Approximate values from a learned model for real and hypothetical materials (not simulated directly).

Within ML-DFT-r2SCAN, a Mn3In gate on a-SiO2 (remark: a learned potential made the glass) is found to have a unrelaxed work of separation of 0.14 J/m².
A (01-12) slab of Mg5P2Te2 [R-3m, no. 166] (from the bulk band edges) was studied in ML-r²SCAN+rVV10, where its ionization energy equals 4.89 eV.
Si and Cr on each other's sites in Cr5Si4 [Pnma] (charge: 0) was studied in ML-DFT-r2SCAN, where its energy to exchange two nearby atoms equals 2.15 eV.
YCu2Ag3 [Cmcm] was studied in ML-DFT-r2SCAN, where its plasma frequency equals 4.37 eV.